Machine-learning estimates, not calculations

Within ML-estimated HSE06, diffusing Bi interstitials carrying total charge +5 in HfO2 [P21/c] (monoclinic) is found to have a kinetic barrier to long-range diffusion of 2.58 eV. Within estimated r2SCAN, C substituting O and migrating via a O vacancy in charge state +2 in HfSiO4 (zircon-type) is found to have a hopping barrier for long-range diffusion of 2.29 eV.